These calculated values have been blurred a little, so none is exact.

If approximate r²SCAN+rVV10 with HSE06 band edges is used for cubic MgPd (110) on top of cubic zinc selenide (110) (remark: this method failed a lab check: a barrier's change between two metals on one substrate), the resulting electron injection barrier is 0.5 eV.
Question: For B in place of Al, Ga or In at the interface of In0.5Al0.5As on In0.5Ga0.5As(001) (1.44×10¹⁴ per cm²), what is the E(Al site, 1st atomic layer of In0.5Al0.5As) − E(main interface site) in approximate r2SCAN meta-GGA? Answer: about 0.01 eV.
For a system consisting of a pair made of N at the O position and an interstitial H atom in hafnium oxide (Pca2_1, orthorhombic), the approximate r2SCAN meta-GGA metastable ε(+2/+3) − Ev is about 0.3 eV.
The value we adopt for the approximate r2SCAN meta-GGA binding energy of the complex (Ta_{Mo}[-1] + V_{S}[-1] ⇌ (Ta_{Mo}–V_{S})[-2], isolated defects minus complex) of a pair made of Ta at the Mo position and a S vacancy in 2H-molybdenum disulfide is -0.76 eV.
The Ec − ε(0/+1) that approximate HSE06 hybrid DFT assigns to a pair made of N at the O position and Sn at the In position in IGZO (P2/m, monoclinic, an ordered alloy) is about 1.88 eV.
At the approximate HSE06 hybrid DFT level, the binding energy of the complex (neutral pair from neutral constituents, isolated defects minus complex) for a pair made of Mg at the Si position and an interstitial K atom in low quartz (silica) (remark: the host may rearrange around Mg_Si(0)) is 7.58 eV.
For a (10-12) grain boundary in ruthenium doped interstitially with sulfur at position 2, the average segregation energy per defect at the approximate r²SCAN (Ansatz, on a learned potential's structure, coarse mesh) level of theory is -1.67 eV.
Here the bulk-to-interface segregation energy ΔE_seg (GaSb bulk reference) for substitutional Cd on the Ga site at the InAs/GaSb(001) interface (1.33×10¹⁴ per cm²) is given by approximate HSE06 hybrid DFT as -0.04 eV.
